Crystal & Space group & Case & Functional & Remark & Result \\
\hline
Zn$_2$TiO$_4$(110) slab & I-42d & from the bulk band edges & ML-DFT-r2SCAN & - & ionization energy 8.35 eV \\
Zn2SnO4 & Imma & Li on Zn's site & ML-r2SCAN with HSE06 band edges & further charges may be stable & transition level above valence band (0/-1) 0.65 eV \\
Be$_5$Au/GaN (10-10) & - & - & ML-r2SCAN with HSE06 band edges & this method failed a lab check & electron barrier 0.74 eV \\
Fr$_9$Cs$_3$La$_4$Y$_8$S$_{24}$ & P-1 & - & ML-r2SCAN+rVV10 & - & mean lattice thermal conductivity with one isotope of each element at 300 K by the Boltzmann equation in r2SCAN 1.14 W/(m K) \\
MgBeTe$_2$ & P4$_1$2$_1$2 & - & ML-r2SCAN+rVV10 & without LO-TO splitting & highest zone-center phonon frequency 468 cm-1 \\
Co3Mo4(SbO4)6 & P-1 & (101) surface, from the bulk band edges & ML-r2SCAN+U & - & ionization energy 6.27 eV \\
La$_5$Si$_3$/GaN (10-10) & - & - & ML-r2SCAN with HSE06 band edges & this method failed a lab check & electron barrier 0.86 eV \\
scheelite-type ZrGeO$_4$(001) slab & - & from the bulk band edges & ML-DFT-HSE06 & - & ionization energy 8.74 eV \\
Bi (0001) contact to 1L-SnS & - & - & ML-r2SCAN+rVV10 & - & unrelaxed work of separation 0.38 J/m² \\
CsRbCeS3 & P21/c & (102) surface & ML-DFT-r2SCAN & - & ionization energy 4.18 eV \\
amorphous Al$_{0.48}$Ge$_{0.28}$W$_{0.24}$O$_x$ & - & - & ML-r2SCAN+rVV10 & a learned potential made the glass & formation energy -2.46 eV/atom \\
BaAg$_3$Al$_2$ & P6/mmm & - & ML-DFT-r2SCAN & - & plasma energy in r2SCAN 4.83 eV \\